Estimates from a network trained on simulations for possibly hypothetical materials (not simulated directly).

Formula  Symmetry  Case  Functional  Remark  Result
F-43m AlSb(110) on P-3m1 SnSe2(0001)  -  -  ML-r2SCAN+rVV10  this method failed a lab check  separation work 0.41 J/m2
film of La(111) on HfSi(210) (FeB type)  -  -  ML-r2SCAN+rVV10  this method failed a lab check  ideal work of separation (W$_{sep}$) 2.48 J/m2
TiN(001) on Sr-ended SrSnO3(010) (orthorhombic perovskite structure)  -  -  ML-r2SCAN+rVV10  this method failed a lab check  ideal work of separation (W$_{sep}$) 0.91 J/m2
Sn$_3$GeO$_5$  P2$_1$  Cl in an interstitial position ($\mathrm{Cl_{i}}$)  an ML model of the study of a defect (r2SCAN, against HSE06's band edges)  further charges may be stable  ΔE$_f$ of the defect at midgap under optimal growth conditions for its formation 1.75 eV
amorphous S-Ga-Sb (15 at.% Ga and 12 at.% Sb, balance S)  -  -  ML-HSE06 hybrid DFT  a learned potential made the glass  estimated bandgap without tail states 1.97 eV
CaV$_2$Sn  P4/mmm  -  ML-r2SCAN meta-GGA  -  bulk modulus B$_0$ 59 GPa
SrScNbPbO6  Pa-3  -  ML-r2SCAN meta-GGA  -  bulk modulus B$_0$ 159 GPa
Rh2NiSn  Fm-3m  (221) surface  ML-r2SCAN meta-GGA  -  surface energy σ 1.73 J/m2